Formula	Functional	Shortest distance across the interface [Å]
film of RbI(100) on MgTiO<sub>3</sub>(01-12)	ML-r²SCAN+rVV10	2.79